Estimated by a model fitted to DFT

Task: estimate the estimated r²SCAN+rVV10 result for I-4 ZnIn2Te4(100) on F-43m YNiBi(100).
Answer: work of separation 1.18 J/m²